Estimated by a model fitted to DFT

surrogate r2SCAN+rVV10 run on Mo₂B(101) [I4/mcm]/YGe(111) [Cmcm] finished: interfacial work of separation = 3.21 J m⁻²
surrogate r2SCAN+rVV10 run on Ba₃As₂O₈(01-12) [R-3m]/Sb₂Se₃(100) [Pnma] finished: interfacial work of separation = 0.44 J m⁻²
surrogate r2SCAN+rVV10 run on FeCo(110) [Pm-3m]/LaCu₂(0001) [P6/mmm] finished: interfacial work of separation = 3.05 J m⁻²
surrogate r2SCAN+rVV10 run on AgMg(110) on top of corundum-structured Al₂O₃(0001) (remark: this method failed a lab check: a work of adhesion's change between two substrates) finished: interfacial work of separation = 1.12 J m⁻²
surrogate r2SCAN+rVV10 run on ZnAs(100) [Pbca]/MoO₃(100) [Pnma] finished: interfacial work of separation = 0.46 J m⁻²
surrogate r2SCAN+rVV10 run on Co(111) [Fm-3m]/Ga₂O₃(0001) [R-3c] (remark: this method failed a lab check: work of separation) finished: interfacial work of separation = 1.36 J m⁻²
surrogate r2SCAN+rVV10 run on Ba₄As₂O(001) [I4/mmm]/HfO₂(100) [Pca2₁] finished: interfacial work of separation = 1.06 J m⁻²
surrogate r2SCAN+rVV10 run on SrTl(110) [Pm-3m]/NiPS₃(001) [C2/m] (remark: this method failed a lab check: work of separation) finished: interfacial work of separation = 0.79 J m⁻²
surrogate r2SCAN+rVV10 run on KSmS₂(10-11) [R-3m]/ZnGeP₂(110) [I-42d] finished: interfacial work of separation = 0.46 J m⁻²
surrogate r2SCAN+rVV10 run on PbSe(111) [Fm-3m]/MoSe₂(0001) [P6₃/mmc] finished: interfacial work of separation = 0.28 J m⁻²
surrogate r2SCAN+rVV10 run on SrCl₂(111) [Fm-3m]/CaF₂(111) [Fm-3m] finished: interfacial work of separation = 0.37 J m⁻²
surrogate r2SCAN+rVV10 run on HfSi(110) [Pnma]/KCl(110) [Fm-3m] (remark: this method failed a lab check: work of separation) finished: interfacial work of separation = 0.56 J m⁻²
surrogate r2SCAN+rVV10 run on ZrB₂(10-11) [P6/mmm]/Dy₂O₃(110) [Ia-3] (remark: this method failed a lab check: work of separation) finished: interfacial work of separation = 1.76 J m⁻²
surrogate r2SCAN+rVV10 run on Rh(001) on top of MgTiO₃(0001) (remark: this method failed a lab check: a work of adhesion's change between two substrates) finished: interfacial work of separation = 1.27 J m⁻²
surrogate r2SCAN+rVV10 run on Ni₂Ge(001) [Pnma]/TiTe₂(0001) [P-3m1] finished: interfacial work of separation = 1.45 J m⁻²
surrogate r2SCAN+rVV10 run on TiTc(110) [Pm-3m]/Pd₂Ge(10-10) [P-62m] finished: interfacial work of separation = 4.05 J m⁻²